Machine-learning estimates, not calculations

| Formula | Symmetry | System | Theory | Remark | Result |
|---|---|---|---|---|---|
| wurtzite AlN | P63mc | Mn substituting for Al immediately neighbouring a single Zr atom replacing Al | ML-predicted HSE06 | shallow levels aren't counted | thermodynamic +2/+1 level above the valence band 0.77 eV |
| monoclinic HfO2 | - | one C atom in an interstitial position adjacent to substitutional S on the O site | surrogate HSE06 | shallow levels aren't counted | transition level above valence band (-2/-3) 5.31 eV |
| CaF2 | Fm-3m | In on Ca's site next to Zn on Ca's site | estimated HSE06 | shallow levels aren't counted | transition level above valence band (+2/+1) 0.86 eV |
| zinc-blende CdTe | - | one Te atom in an interstitial position paired with a single N interstitial at nearest-neighbour distance | ML-predicted HSE06 | shallow levels aren't counted | position of the +1/0 level above the VBM 0.63 eV |
| zinc-blende AlAs | - | nearest-neighbor pair of a Cl atom at an interstitial site and Zr replacing an Al atom | surrogate HSE06 | shallow levels aren't counted | (+2/0) level measured from the valence band maximum 0.8 eV |
| cubic Y2O3 | Ia-3 | first-neighbour pair formed by a single Co interstitial and an interstitial N atom | ML-predicted HSE06 | shallow levels aren't counted | ε(-2/-3) − E_V 5.02 eV |
| cubic BAs | - | Y_B-V_B complex | estimated HSE06 | shallow levels aren't counted | -1/-2 thermodynamic level (from VBM) 1.31 eV |
| zinc-blende SiC | - | interstitial H adjacent to In on the C sublattice | surrogate HSE06 | shallow levels aren't counted | +2/+1 level, VBM-referenced 0.45 eV |
| rhombohedral perovskite LaAlO3 | - | complex of C at a La site and an In atom occupying an Al site | estimated HSE06 | shallow levels aren't counted | +2/+1 ionization level above the VBM 0.51 eV |
| bixbyite Sc2O3 | - | substitutional In on the Sc sublattice paired with a Li_i interstitial | surrogate HSE06 | shallow levels aren't counted | +1/-1 ionization level above the VBM 5 eV |
| wurtzite GaN | - | Fe on the Ga site paired with an extra, interstitial K atom | surrogate HSE06 | shallow levels aren't counted | transition level above valence band (+1/0) 2.07 eV |
| zinc-blende BN | - | interstitial Fe next to interstitial H | ML-HSE06 | shallow levels aren't counted | ε(+3/+2) referenced to the valence band edge 0.62 eV |
| silicon | - | C-on-Si substitution directly beside the Pd-on-Si substitution | ML-predicted HSE06 | shallow levels aren't counted | 0/-1 ionization level above the VBM 0.95 eV |
| bulk 2H-MoS2 | - | Re at a site normally held by Mo immediately neighbouring interstitial Cl | ML-HSE06 | shallow levels aren't counted | ε(+1/0) referenced to the valence band edge 0.58 eV |
| α-quartz SiO2 | - | nearest-neighbor pair of a Na_i interstitial and an extra, interstitial H atom | surrogate HSE06 | shallow levels aren't counted | transition level for +2/0 relative to the VBM 3.68 eV |
| C | Fd-3m | As occupying one C site adjacent to the Sb_C substitutional defect | ML-HSE06 | shallow levels aren't counted | (+2/+1) level measured from the valence band maximum 3.24 eV |
| tetragonal SrTiO3 | - | Ga_Sr-V_Ti complex | estimated HSE06 | shallow levels aren't counted | +1/-3 ionization level above the VBM 1.19 eV |
| rutile GeO2 | P42/mnm | Al_Ge-S_O complex | ML-predicted HSE06 | shallow levels aren't counted | ε(+3/+1) above the valence band maximum 1.01 eV |
| bromellite (BeO) | - | first-neighbour pair formed by the As-on-O substitution and interstitial Li | ML-predicted HSE06 | shallow levels aren't counted | +2/+1 level, VBM-referenced 1.99 eV |
| crystalline InGaZnO4, with Ga and Zn ordered in rows | - | first-neighbour pair formed by the Re_In substitutional defect and a vacant O site | ML-estimated HSE06 | shallow levels aren't counted | ε(+6/+5) above the valence band maximum 0.73 eV |
| wurtzite ZnO | - | Ag_Zn-V_O complex | ML-predicted HSE06 | shallow levels aren't counted | +1/-1 charge-state transition energy above the VBM 2.01 eV |
| HfZrO4 | Pc | vacancy left by a missing Zr atom and interstitial N on neighbouring sites, an ordered alloy | estimated HSE06 | shallow levels aren't counted | thermodynamic charge transition level (+1/-1) from the valence band 1.97 eV |
| bulk 2H-WS2 | - | substitutional Fe on the W site in the first coordination shell of Sr occupying one W site | estimated HSE06 | shallow levels aren't counted | (0/-1) level measured from the valence band maximum 0.51 eV |
| zinc-blende InP | F-43m | nearest-neighbor pair of interstitial Li and a Be atom at an interstitial site | ML-HSE06 | shallow levels aren't counted | ε(+3/+1) above the valence band maximum 0.9 eV |
| zinc-blende ZnS | - | first-neighbour pair formed by Zr at a site normally held by Zn and a vacancy left by a missing S atom | ML-HSE06 | shallow levels aren't counted | 0/-1 level, VBM-referenced 2.92 eV |
| zinc-blende GaAs | - | one Mn atom in an interstitial position paired with O substituting for As at nearest-neighbour distance | estimated HSE06 | shallow levels aren't counted | (+1/0) level measured from the valence band maximum 0.71 eV |
| β-Ga2O3 | - | Sn at a site normally held by Ga in the first coordination shell of Na on the Ga sublattice | estimated HSE06 | shallow levels aren't counted | ε(+2/+1) above the valence band maximum 0.38 eV |
| β-Si3N4 | - | Sn on Si's site next to interstitial Fe | ML-HSE06 | shallow levels aren't counted | ε(0/-1) − E_V 3.92 eV |
| HfSiO4 | I41/amd | interstitial Cu atom directly beside Zr at a site normally held by Hf | ML-HSE06 | shallow levels aren't counted | transition level above valence band (-1/-2) 6.48 eV |
| hexagonal La2O3 | P-3m1 | complex of fluorine substituting for oxygen and molybdenum in place of one lanthanum atom | estimated HSE06 | shallow levels aren't counted | thermodynamic charge transition level (+4/+3) from the valence band 2.17 eV |
| bixbyite In2O3 | - | Ag substituting for In immediately neighbouring Ga at a site normally held by In | surrogate HSE06 | shallow levels aren't counted | +1/0 level relative to the VBM 0.61 eV |
| bulk 2H-WSe2 | - | Be on W's site next to Zr on W's site | surrogate HSE06 | shallow levels aren't counted | ε(0/-1) referenced to the valence band edge 0.08 eV |